TiRhSb (Pnma) was studied in ML-r²SCAN, where its estimated Eg^SOC equals 0.01 eV.

LaNiCu2In (Imm2) was studied in ML-r²SCAN, where its estimated Eg^SOC equals 0.00 eV.

KTiF5 (Pbcm) was studied in ML-HSE06, where its estimated Eg^SOC equals 6.52 eV.

CoAl3Zn (P-1) was studied in ML-r²SCAN, where its estimated Eg^SOC equals 0.00 eV.

Within ML-r²SCAN+rVV10, RbNa5As2 (P3m1) is found to have an estimated Eg^SOC of 0.28 eV.

CsScSeS (R3m) was studied in ML-HSE06, where its estimated Eg^SOC equals 2.14 eV.

Within ML-HSE06, ordered Ga2Te1.5S1.5 (Cm) is found to have an estimated Eg^SOC of 1.98 eV.

B4As3Sb (P-4m2) was studied in ML-HSE06, where its estimated Eg^SOC equals 1.25 eV.